Output of a DFT surrogate for possibly hypothetical materials:

ML-DFT (r2SCAN) gives Zr3Cu2Ir (space group P-3m1) a localized surface plasmon resonance quality factor −ε1/ε2 at 633 nm of 0.4.